Estimates for ideal, clean interfaces

{"formula": "LaSn3(100) on a ScRh3(100) substrate", "xc": "estimated r2SCAN+rVV10", "work of separation [J/m2]": 3.68}
{"formula": "monoclinic HfZrO4(001) [ferroelectric hafnia (100)] on a CdP2(010) substrate", "xc": "estimated r2SCAN+rVV10", "work of separation [J/m2]": 0.66}
{"formula": "Ca3Ti2O7(100) on a CaTiO3(010) substrate", "xc": "estimated r2SCAN+rVV10", "work of separation [J/m2]": 2.96}
{"formula": "CoAl(110)/Ta3N5(110)", "xc": "estimated r2SCAN+rVV10", "remark": "this method failed its lab check", "work of separation [J/m2]": 1.91}
{"formula": "NdGa2(0001) on a δ-NbN(100) substrate", "xc": "estimated r2SCAN+rVV10", "work of separation [J/m2]": 1.97}
{"formula": "Pm-3m SmRh(111) on P2/c YTaO4(001)", "xc": "estimated r2SCAN+rVV10", "remark": "this method failed a lab check: work of separation", "work of separation [J/m2]": 1.65}
{"formula": "Ni3N(0001) on an Ag(111) substrate", "xc": "estimated r2SCAN+rVV10", "work of separation [J/m2]": 3}
{"formula": "Pm-3n Nb3Au(100) on I4/mmm NbGa3(101)", "xc": "estimated r2SCAN+rVV10", "work of separation [J/m2]": 4.06}